crystal  space group  theory  remark  result
cubic Ag (111) contact to orthorhombic Y₃TaO₇ (110)  -  ML-r²SCAN+rVV10 with HSE06 band edges  this method failed a lab check  electron Schottky barrier 1.5 eV
junction between GaSb₀.₇₅As₀.₂₅ and Al₀.₆₈₇₅Ga₀.₃₁₂₅As₀.₅₆₂₅Sb₀.₄₃₇₅ (substrate: InP(001))  -  ML-HSE06 with spin–orbit coupling  this method failed a lab check  hole barrier from GaAs₀.₂₅Sb₀.₇₅ into Al₀.₆₈₇₅Ga₀.₃₁₂₅As₀.₅₆₂₅Sb₀.₄₃₇₅ 0.6 eV
rhombohedral ZnTiO₃ (0001)/tetragonal BaTiO₃ (110), coincidence cell 2  -  ML-r²SCAN+rVV10 with HSE06 band edges  -  hole barrier from ZnTiO₃ into BaTiO₃ -0.2 eV
Ru (0001)/1L-WSi₂N₄ junction  -  ML-r²SCAN+rVV10 with HSE06 band edges  this method failed a lab check  electron Schottky barrier 1.0 eV
WTeSe  Cm, monoclinic  ML-r²SCAN+rVV10  -  hole effective mass 0.9 m_0
Ba3SrLa4Ir4  P312  ML-r²SCAN+rVV10  -  intraband plasma frequency 2.0 eV
C₁₈H₁₆CoBr₁₄O₂  P1̄, triclinic  ML-r²SCAN+rVV10  -  hole effective mass 15 m_0
Zr₂MoCP(001)  Pmma, orthorhombic  ML-r2SCAN  -  vacuum work function 4.1 eV
Sr₃V₂O₈(112̄0)  R3̄c, rhombohedral  an ML model of the study of adsorption in HSE06 (starting from r²SCAN's structures)  -  fluorine adsorption energy calculated with the HSE06 hybrid functional 1.0 eV
Pd2B on GaP(001)  -  ML-r²SCAN with HSE06 band edges  this method failed a lab check  electron Schottky barrier 1.3 eV
In0.8125Al0.1875As0.5625Sb0.4375/In0.5625Al0.4375As on InP(110)  -  ML-HSE06 with spin–orbit coupling  this method failed a lab check  electron barrier from In₀.₈₁₂₅Al₀.₁₈₇₅As₀.₅₆₂₅Sb₀.₄₃₇₅ into In₀.₅₆₂₅Al₀.₄₃₇₅As 0.1 eV
ZrSiTe/1L-BiOCl junction  -  ML-r²SCAN+rVV10  -  unrelaxed work of adhesion 0.2 J m⁻²